β-Al0.5In0.5GaO3/β-AlIn0.25Ga0.75O3 on β-In0.5Ga1.5O3(010); an ML model of a dielectric-dependent hybrid + spin-orbit coupling (remark: this method failed a lab check); band offset VBM(β-Al$_{0.5}$In$_{0.5}$GaO$_3$) − VBM(β-AlIn$_{0.25}$Ga$_{0.75}$O$_3$): 0.22 eV
BaxSr1−xTiO3 (x = 0.5)/KNbO3 heterostructure grown on BiAl0.75Sc0.25O3(001); an ML model of a dielectric-dependent hybrid + spin-orbit coupling (remark: this method failed a lab check); band offset VBM(Ba$_{0.5}$Sr$_{0.5}$TiO$_3$) − VBM(KNbO$_3$): 0.35 eV